Surrogate-model predictions

Crystal, Functional, W_sep [J m⁻²]
MgI2(0001)/BaZrO3(110) interface, ML-estimated r2SCAN+rVV10, 0.27